# Learned estimates of DFT results (not calculations)

When BaSr2Ca6La3Al16 [I4/mmm] is calculated with ML-r²SCAN, the heat of formation is -0.3 eV per atom. When SrCa5Mg4 [P4/mmm] is calculated with ML-r²SCAN, the heat of formation is 0.0 eV per atom. When Bi18O4N13H [No. 123] is calculated with ML-r²SCAN, the heat of formation is 0.0 eV per atom. We ran ML-r²SCAN on La2OS2 [P-3] and found that its heat of formation is -3.0 eV per atom. We ran ML-r²SCAN on YNb3C4 [No. 46] and found that its heat of formation is -0.5 eV per atom. We ran ML-r²SCAN+rVV10 on K2MnBr4 [No. 123] and found that its heat of formation is -1.7 eV per atom. When URu4P12 [No. 204] is calculated with ML-r²SCAN, the heat of formation is -0.7 eV per atom. We ran ML-r²SCAN+rVV10 on MnInAlTe4 [No. 82] and found that its heat of formation is -0.5 eV per atom.